Machine-learning estimates, not calculations

Q: What does estimated r2SCAN+rVV10 give for trigonal NiTe₂(0001) covered by cubic TiRu(111)?
A: The work of separation is 2.64 J/m².

Q: What does estimated r2SCAN+rVV10 give for cubic InSb(111)B covered by cubic Laves phase YPt₂(111) (remark: this method failed a lab check: work of separation)?
A: The work of separation is 2.36 J/m².

Task: estimate the estimated r2SCAN+rVV10 result for orthorhombic CaTi₂O₄(001) covered by cubic HfN(100).
Answer: work of separation 1.85 J/m²

Task: estimate the estimated r2SCAN+rVV10 result for cubic LiBr(110) covered by cubic YH₂(110) (remark: this method failed a lab check: work of separation).
Answer: work of separation 0.83 J/m²

Task: estimate the estimated r2SCAN+rVV10 result for Sr(111) in contact with HfSi₂(101) (remark: this method has passed no lab check, and failed one on pairs that react).
Answer: work of separation 1.83 J/m²

Task: estimate the estimated r2SCAN+rVV10 result for tetragonal Cu₂ZnGeS₄(001) covered by spinel MgIn₂S₄(100).
Answer: work of separation 0.54 J/m²

Q: What does estimated r2SCAN+rVV10 give for α-Al(110) covered by tetragonal Sn(100)?
A: The work of separation is 1.25 J/m².

Q: What does estimated r2SCAN+rVV10 give for tetragonal Ba₂PbO₄(110) covered by orthorhombic ZrPtGe(001) (remark: this method failed a lab check: work of separation)?
A: The work of separation is 2.45 J/m².

Task: estimate the estimated r2SCAN+rVV10 result for cubic La(100) covered by L12 VIr₃(110).
Answer: work of separation 4.54 J/m²

Task: estimate the estimated r2SCAN+rVV10 result for Fd-3m MgCu2(110) on R-3m RbDyO2(10-14) (remark: this method failed a lab check: work of separation).
Answer: work of separation 1.26 J/m²

Q: What does estimated r2SCAN+rVV10 give for F-43m CdS(100) on P4/nmm PbClF(001)?
A: The work of separation is 0.51 J/m².

Task: estimate the estimated r2SCAN+rVV10 result for cubic TiW(111) [bcc (111)] covered by cubic Ir(100).
Answer: work of separation 6.47 J/m²